Estimates, from a fitted model

Per our discussion, R3̄ Au₂Zn₃ has an ML-estimated hardness H of 2.66 GPa. Per our discussion, Co₅P₃ has an ML-estimated hardness H of 14.1 GPa. Per our discussion, Ti₀.₉₄Zr₀.₀₆B₂ has an ML-estimated hardness H of 31.7 GPa.